{"formula": "junction between In0.0625Al0.3125Ga0.625N and Al0.9375Ga0.0625N, pseudomorphic on GaN(0001)", "xc": "ML-HSE06 with spin–orbit coupling", "remark": "this method failed a lab check", "conduction band offset Ec(Al0.9375Ga0.0625N) − Ec(In0.0625Al0.3125Ga0.625N) [eV]": 1.08}
{"formula": "junction between GaAs and InAs0.625P0.375, pseudomorphic on GaSb(001)", "xc": "ML-HSE06 with spin–orbit coupling", "remark": "this method failed a lab check", "conduction band offset Ec(InAs0.625P0.375) − Ec(GaAs) [eV]": -0.01}
{"formula": "junction between Al0.4375Ga0.5625N and Mg0.25Cd0.125Zn0.625O, pseudomorphic on GaN(0001)", "xc": "ML-HSE06 with spin–orbit coupling", "remark": "this method failed a lab check", "conduction band offset Ec(Mg0.25Cd0.125Zn0.625O) − Ec(Al0.4375Ga0.5625N) [eV]": -0.90}
{"formula": "junction between Al0.875Ga0.125Sb and InP, pseudomorphic on GaSb(001)", "xc": "ML-HSE06 with spin–orbit coupling", "remark": "this method failed a lab check", "conduction band offset Ec(InP) − Ec(Al0.875Ga0.125Sb) [eV]": -0.96}